None of the values below was calculated or measured; each is a machine-learned estimate of what the named method would yield. Some random noise has been added.

With exchange and correlation described by surrogate HSE06 hybrid DFT, the binding energy of the complex (neutral defects, energy cost of separating the pair) for Mg on Si's site next to interstitial O in diamond cubic Si (Fd-3m) is about 1.33 eV.
Density functional theory with surrogate HSE06 hybrid DFT puts the binding energy (positive if they attract) (between neutral defects) for the complex formed by an In dopant on a Ga site and a S dopant on a P site (InGa–SP) in 3C-gallium monophosphide at 1.03 eV.
As for a pair made of Ru incorporated on the Sc sublattice and Au at an interstitial site in C-type Sc2O3, the association energy for neutral pair from neutral constituents (positive means attraction) with surrogate HSE06 hybrid DFT comes out at about 1.0 eV.
If surrogate HSE06 hybrid DFT is used for a dopant-vacancy complex of composition Be3V in diamond cubic Si (Fd-3m) with a single manganese interstitial attached (remark: all defects neutral), the resulting interstitial trapping energy is about 2.2 eV.
Checked the surrogate r2SCAN meta-GGA relaxed film-substrate work of separation for B-terminated aluminium diboride-structured hafnium diboride (0001) coated with scandium (0001), with 1/4 ML of oxygen at the boundary (remark: not checked against measurements) and got about 6.5 J/m^2.
For a complex of vanadium at an interstitial site and a Cd substitutional on Si in zincblende SiGe (ordered arrangement of the alloy atoms), surrogate HSE06 hybrid DFT gives the binding energy Eb (positive if bound) for neutral defects as 1.5 eV.
The surrogate r2SCAN meta-GGA bulk-to-interface segregation energy for one cobalt atom in an interstitial position at the plane of contact between titanium and SiGe (100) (remark: an idealized interface) is -2.6 eV.
Question: For the iridium (111)/orthorhombic perovskite-structured calcium stannate (001) interface after the addition of 2.2 atoms of chlorine per square nanometre (remark: this method failed a lab check: a work of adhesion's change between two substrates), what is the relaxed adhesion energy (work per area to split the interface, minimized over which surface keeps the impurity) in surrogate r2SCAN+rVV10? Answer: 0.6 J/m^2.
For substitutional bismuth on the Si site at the junction of titanium monoboride and silicon (100) (remark: an idealized interface), the segregation energy (dopant energy at the best interface site minus that inside the semiconductor) at the surrogate r2SCAN meta-GGA level of theory is -1.3 eV.
Our surrogate r2SCAN+rVV10 estimate of the relaxed interfacial work of separation for an interface holding 1.3e15 atoms/cm² of hydrogen between thallium (0001) and ζ-Fe2N-structured dimolybdenum carbide (110) (remark: this method has passed no lab check, and failed one on pairs that react) is 1.08 J/m^2.
In the surrogate HSE06 hybrid DFT description of a vacancy of In next to interstitial Ti in CuAu-I ordered InGaAs2 (P-4m2, an ordered alloy), the binding energy (positive if they attract) (between neutral defects) is about 3.5 eV.
Turning to a film of platinum (001) on rock salt-structured magnesium oxide (110) with carbon impurities at 2.0e14 cm⁻² at the interface (remark: this method failed a lab check: a work of adhesion's change between two substrates), the surrogate r2SCAN+rVV10 relaxed interfacial work of separation amounts to 2.3 J/m^2.
Checked the surrogate r2SCAN meta-GGA interface segregation energy for an interstitial nitrogen atom at the interface of Yb3Si5 (AlB2 type with ordered vacancies) on germanium (100) (remark: an idealized interface) and got -2.85 eV.
If you need the energy of segregation (dopant at the optimal interface site minus dopant in the semiconductor) for the V3Ge/SiGe (110) interface with substitutional magnesium (remark: an idealized interface), surrogate r2SCAN meta-GGA gives about -1.76 eV.
We consider the a-Ta0.6Si0.4O2.3/silicon (100) interface with phosphorus on a host lattice site (remark: an idealized interface; a learned potential made the glass), for which the surrogate r2SCAN meta-GGA interfacial dopant segregation energy is about -0.7 eV.
If surrogate HSE06 hybrid DFT is used for the Cu_i defect held at a monovacancy with two Al substituted in its first shell in diamond-cubic Ge (Fd-3m), the resulting capture energy (drop in energy on adding one neutral interstitial to the neutral cluster) is about 2.48 eV.
The relaxed separation work (lower of the values for leaving the impurity on the film or on the substrate) that surrogate r2SCAN+rVV10 assigns to a film of cobalt (0001) on fluorite-structured calcium fluoride (111) with 2.6 atoms/nm² of chlorine at the interface (remark: this method failed a lab check: a work of adhesion's change between two substrates) is about 0.31 J/m^2.
